Machine-learning estimates, not calculations

| crystal | theory | remark | work of separation [J/m²] |
|---|---|---|---|
| cubic Ge(110) covered by orthorhombic ScSi(111) | estimated r2SCAN+rVV10 | this method failed a lab check: work of separation | 1.89 |
| Pm-3m ScPt(110) on R-3m SrZrN2(10-14) | estimated r2SCAN+rVV10 | this method failed a lab check: work of separation | 1.75 |
| P21/m TaSe3(10-1) on Fm-3m LaTe(100) | estimated r2SCAN+rVV10 | - | 1.12 |
| cubic ZnS(110) covered by cubic RuAl(100) | estimated r2SCAN+rVV10 | this method failed a lab check: work of separation | 2.71 |